Values estimated by a neural network for materials that may not exist (not calculations)

ML-r²SCAN+rVV10 run on Ca₂ZnN₂(001) with a Cu₂CdSnTe₄(001) overlayer finished: interface dipole = 2.25 eV
ML-r²SCAN run on Ga₆FeY (space group P4/mmm) finished: cohesive energy = 3.54 eV/atom
ML-r²SCAN run on W₅Ca₅C₃Se₂O₂₅ (space group Pbca) finished: elastic constant (C11) = 116 GPa
ML-r²SCAN+rVV10 run on BiY₄As₂ (space group Cmcm) finished: density = 6.20 g/cm³
ML-r²SCAN with HSE06 band edges run on BaO (space group P6₃/mmc), Gd dopant on a Ba site (GdBa), under the most favorable growth conditions for the defect (remark: further charges may be stable) finished: formation energy with Fermi level at valence band top (charge 0) = 0.65 eV
ML-r²SCAN+rVV10 with HSE06 band edges run on GeTe2 (space group P42/nmc), Ga on Ge's site (remark: further charges may be stable) finished: transition level below conduction band (+1/0) = 0.45 eV
ML-r²SCAN+rVV10 run on Y₈PTe₄S₃ (space group R3̄m) finished: wavelength (dip in reflectance) = 411 nm
ML-r²SCAN+U and HSE06 run on Mn₂CaPO₄ (space group C2) finished: largest shear thickness coupling k2 = 15.5 %
ML-r²SCAN with HSE06 band edges run on MgRh on top of GaN(0001̄) (remark: this method failed a lab check) finished: hole barrier = 1.72 eV
ML-r²SCAN+rVV10 run on Ga3CoCuIr6Rh (space group P4/mmm) finished: interband ε2 (3 eV) = 16.9
ML-r²SCAN run on Cu₈ZnMgY₂ (space group Ibam) finished: density = 6.90 g/cm³
ML-r²SCAN+U run on In₆MnO₁₂ (space group Cm) finished: predicted gap slope with log volume = -0.71 eV